At the ML-r²SCAN level, LuGaF6 in R-3, #148 shows a hole effective mass of 9 m_e.
According to ML-r²SCAN, a (121)-oriented surface of ZrAuGaSn in Pmmm, #47 has a WF of 4.3 eV.
According to ML-r2SCAN+rVV10, bilayer CuI2 (remark: this method failed a lab check) has a work of separation W_sep of 0.24 J/m2.
At the ML-r2SCAN+rVV10 level, C7H15NO10Mn in Pm, #6 shows a hole effective mass of 18 m_e.
According to ML-PBE0, RaBaDy4O8 in Pmc2_1, #26 has a high-frequency dielectric constant of 3.8.
At the ML-r²SCAN level, c-BN (110) contacted by Er5Si3 shows an areal energy density of the interface of 2.7 J/m2.
At the ML-r2SCAN+rVV10 with HSE06 band edges level, the aluminum (110)/1L-WSSe (Se side down) contact (remark: this method failed a lab check) shows a Schottky barrier Φn of 0.7 eV.
According to ML-HSE, hydrogen in an interstitial position (H_{i}) in HfS2 in R-3m, #166 (remark: further charges may be stable) has a (+/0) donor level above the valence band of 1.8 eV.
At the ML-r²SCAN level, Cu5SiNiPd3 in P-1, #2 shows a modulus of rigidity (G) of 51 GPa.
At the ML-r²SCAN level, melt-quenched amorphous strontium aluminum silicon oxide (Sr0.46Al0.34Si0.2O1.37) (remark: a learned potential made the glass) shows a per-atom formation energy of -3.2 eV atom⁻¹.
At the ML-r2SCAN+rVV10 level, melt-quenched amorphous aluminum tantalum zirconium titanium oxide (Al0.42Ta0.26Zr0.21Ti0.11O1.92) (remark: a learned potential made the glass) shows an E of 127 GPa.
According to ML-r²SCAN, the interface between Sc3Ir and a-Al2O3 (remark: a learned potential made the glass; this method failed a lab check) has an effective work function of the metal on the dielectric of 3.4 eV.
According to ML-r²SCAN, a neutral O vacancy in TiSn2O6 in P42/mnm (O-rich) has an E_form of 4.3 eV.
According to ML-r2SCAN+rVV10 with HSE06 band edges, the cubic aluminum arsenide (100)/orthorhombic cadmium diphosphide (100) heterointerface has a ΔEv (AlAs relative to CdP2) of 0.1 eV.
At the ML-r2SCAN+rVV10 level, a (111)-oriented surface of Sc2SnO5 in C2/c, #15 shows an E_surf of 1.5 J/m2.
At the ML-G0W0 with spin-orbit coupling level, KAs2VO6 in Cc shows a predicted energy band gap of 3.5 eV.
According to ML-HSE, tellurium substituting for iodine (Te_{I}) in LiPd(IO3)4 in P-1, #2 (remark: further charges may be stable) has a (+/0) donor level above the valence band of 0.7 eV.
According to an ML model of the study of a defect (r2SCAN, against HSE06's band edges, with one trapped carrier's self-interaction removed), interstitial Au in ScAl3O6 in R-3 (remark: further charges may be stable) has a formation energy of the defect with the Fermi level at mid-gap, under growth conditions that favour it of 7.9 eV.
At the ML-HSE06 on a learned potential's paths level, V_{Au} migration in Au3Si in P-4m2, #115 (path: the easiest) shows an Em of 0.4 eV.
At the ML-r²SCAN level, a-Co-W-B-Ca (17 at.% W, 14 at.% B and 11 at.% Ca, balance Co) (remark: a learned potential made the glass; the modulus is about 15% above a fully relaxed glass's) shows an E of 122 GPa.
According to ML-r2SCAN+rVV10, Si14H10F3NO in P-1, #2 has a hole effective mass of 1.8 m_e.
At the ML-r2SCAN with HSE06 band edges level, α-Ga2O3 (11-20) contacted by tungsten diboride (remark: this method failed a lab check) shows a Schottky barrier Φn of 0.3 eV.
At the ML-r2SCAN on a learned potential's paths level, diffusion of interstitial carbon in KIn3C2 in Pmmm, #47 (path: the easiest) shows an Em of 1.0 eV.
At the ML-r2SCAN+rVV10 level, melt-quenched amorphous Se-Ge-Sn-As (34 at.% Ge, 14 at.% Sn and 13 at.% As, balance Se) (remark: a learned potential made the glass) shows a mass density (ρ) of 5.1 g/cm3.
At the ML-r2SCAN+rVV10 with HSE06 band edges level, hexagonal vanadium aluminum carbide (0001)/tetragonal CuBSe2 (110) (remark: this method failed a lab check) shows a Schottky barrier Φn of 1.2 eV.
According to ML-r2SCAN+rVV10, Lu2Cr2CdO9 in P21 has a static dielectric constant ε0 of 16.
At the ML-r2SCAN+rVV10 level, a (0001)-oriented surface of ZnSn(BO3)2 in R-3, #148 shows an ionisation energy of 6.6 eV.
According to ML-r2SCAN+rVV10, the Ti3C2Cl2/1L-WS2 contact has an unrelaxed W_sep of 0.3 J/m2.
According to ML-r2SCAN and HSE06, Cu4O(PO4)2 in Pnma has a static dielectric constant ε0 of 9.
At the ML-r2SCAN+rVV10 level, a (010)-oriented surface of Sr2MoO5 in P1, #1 shows an E_surf of 0.7 J/m2.
According to ML-r²SCAN, CuSc5S8 in F-43m has a hole effective mass of 2.6 m_e.
At the ML-HSE level, PuPdSe3 in R-3, #148 shows a predicted energy band gap of 0.0 eV.